Estimates for ideal, clean interfaces

When monoclinic Te2O5(10-1) covered by tetragonal CuAu(101) is calculated with ML-estimated r2SCAN+rVV10 (remark: this method failed a lab check: work of separation), the work of separation is 1.2 J m-2.
When cubic Ge(111) covered by orthorhombic InI(010) is calculated with ML-estimated r2SCAN+rVV10, the work of separation is 0.77 J m-2.
When Fm-3m RbF(100) on Fm-3m Mg2Sn(110) is calculated with ML-estimated r2SCAN+rVV10, the work of separation is 0.63 J m-2.
We ran ML-estimated r2SCAN+rVV10 on orthorhombic BaZnOS(010) covered by tetragonal TaP(101) (remark: this method failed a lab check: work of separation) and found that its work of separation is 0.79 J m-2.
We ran ML-estimated r2SCAN+rVV10 on tetragonal BiOBr(001) covered by hexagonal Ti2InN(0001) (remark: this method failed a lab check: work of separation) and found that its work of separation is 1.63 J m-2.
We ran ML-estimated r2SCAN+rVV10 on hexagonal Nb2AlC(0001) covered by tetragonal IrO2(101) and found that its work of separation is 5.83 J m-2.
We ran ML-estimated r2SCAN+rVV10 on the MgTiO3(10−14)–Ca(111) interface (remark: this method failed a lab check: a work of adhesion's change between two substrates) and found that its work of separation is 1.32 J m-2.
When I4/mmm SrGa4(101) on Pnma Ca2Ge(100) is calculated with ML-estimated r2SCAN+rVV10 (remark: this method failed a lab check: work of separation), the work of separation is 1.73 J m-2.